A fitted model's guesses for materials that may not exist (not first-principles results).

According to ML-r2SCAN, Hf$_4$MoPd$_3$ (space group P4/mmm, no. 123) has a product of bulk resistivity and mean free path (ρ$_{0λ}$) along the optimal axis of 8.8 ×10⁻¹⁶ Ω m².
According to ML-r²SCAN+rVV10 with HSE06 band edges, Mg on Ag's site in MgAgN (space group P63mc) (remark: further charges may be stable) has a (+1/0) defect level below the bottom of the conduction band of 0.03 eV.
According to ML-r2SCAN, Ca$_6$ZnIn$_5$ (space group Fmmm, no. 69) has a ratio of absorption cross-section to particle volume for a small sphere suspended in water at wavelengths of 700 to 1350 nm of 6.18 μm²/μm³.
At the ML-r2SCAN level, BaCaMg2Ge2 (space group P-3m1) shows a Pugh's ratio B/G of 1.34.
According to ML-r²SCAN shifted to the HSE06 gap, K3Y(AsO4)2 (space group P-3m1) has a birefringence in the long-wavelength limit of 0.028.
According to ML-r2SCAN, Mg2CuSr (space group P21/m) has an energy of the lowest-lying plasmon of 9.5 eV.
At the ML-r2SCAN level, Zr$_3$Pt$_2$ (space group I4/mmm, no. 139) shows an energy of the lowest-lying plasmon of 13.1 eV.
According to ML-r²SCAN+rVV10, Fm-3m LaMg$_3$ (111) on a Fm-3m Cu (100) substrate has a contact potential V$_c$ of -1.46 eV.
According to ML-r²SCAN+rVV10, F-43m GaSb (110) on a Pmc2$_1$ AlGaN$_2$ (010) [wurtzite (10-10)] substrate has an interface dipole potential of 0.01 eV.
At the ML-HSE06 level, (N6H4O2)(N6I2S4) (space group P-1) shows an estimated direct gap E$_g$^dir of 2.54 eV.
According to ML-r2SCAN, ordered YS$_{0.25}$Se$_{0.75}$ (space group P6$_3$/mmc, no. 194) has an E of 111 GPa.
At the ML-r2SCAN level, Y3Mg2ZrPtAu2 (space group P3m1) shows a Θ$_D$ of 224 K.
According to ML-r²SCAN+rVV10, Sr$_2$AuGaGe (space group P2$_1$/m, no. 11) has an Im ε$_{inter}$ at ħω = 0.75 eV of 20.1.
According to ML-r²SCAN+rVV10, a Cu (111)/polar orthorhombic hafnia-structured ZrO$_2$ (210) stack (remark: this method failed a lab check) has a wetting angle θ of 114 °.
According to ML-r2SCAN, Ag$_4$(SO$_4$)Te (space group P2$_1$3, no. 198) (at T = 300 K) has a lattice thermal conductivity at a grain size of 100 nm of 0.49 W/mK.
According to ML-r2SCAN, CoNiAs$_4$ (space group P2/m, no. 10) has an Im ε$_{inter}$ at ħω = 5 eV of 10.5.